Surrogate-model predictions for possibly hypothetical materials (not calculations).

## trigonal Mg4Bi2Sb14Cl5F35 (space group P321), at 300 K
ML-r2SCAN+U results
lattice thermal conductivity: 0.71 W/(m K)

## hexagonal TlYS2 (space group P6_3/mmc), at 300 K
ML-r2SCAN+rVV10 results
lattice thermal conductivity: 1.98 W/(m K)

## monoclinic MgAsSi2O6 (space group C2/c), at 300 K
ML-r2SCAN+U results
lattice thermal conductivity: 6.0 W/(m K)

## Ca3B5Sb2H3O17 (space group P-1), at 300 K
ML-r2SCAN+U results
lattice thermal conductivity: 3.46 W/(m K)

## monoclinic LuTiO3 (space group P2_1/c), at 300 K
ML-r2SCAN+U results
lattice thermal conductivity: 4.3 W/(m K)

## triclinic TlInAs2O7 (space group P-1), at 300 K
ML-r2SCAN meta-GGA results
lattice thermal conductivity: 0.85 W/(m K)

## BaCaCrF6 (space group P-31c), at 300 K
ML-r2SCAN+U results
lattice thermal conductivity: 1.29 W/(m K)

## orthorhombic nickel orthoborate (space group Pnnm), at 300 K
ML-r2SCAN+U results
lattice thermal conductivity: 11.7 W/(m K)

## triclinic Cs8Al8Te7S8O (space group P-1), at 300 K
ML-r2SCAN+rVV10 results
lattice thermal conductivity: 0.42 W/(m K)

## orthorhombic Tl2Se5 (space group Cmcm), at 300 K
ML-r2SCAN+rVV10 results
lattice thermal conductivity: 0.45 W/(m K)

## trigonal bismuth uranate (space group P-31m), at 300 K
ML-r2SCAN+U results
lattice thermal conductivity: 2.93 W/(m K)

## trigonal GeW2TeSe4 (space group P3), at 300 K
ML-r2SCAN meta-GGA results
lattice thermal conductivity: 17.9 W/(m K)

## Rb2Ga2TeSe3 (space group P63), at 300 K
ML-r2SCAN meta-GGA results
lattice thermal conductivity: 0.47 W/(m K)

## triclinic Na2Ag2As2O7 (space group P-1), at 300 K
ML-r2SCAN meta-GGA results
lattice thermal conductivity: 0.97 W/(m K)

## monoclinic MgHgAs8 (space group P2_1), at 300 K
ML-r2SCAN+rVV10 results
lattice thermal conductivity: 0.71 W/(m K)

## orthorhombic platinum(II) sulfide (space group Pnma), at 300 K
ML-r2SCAN meta-GGA results
lattice thermal conductivity: 43 W/(m K)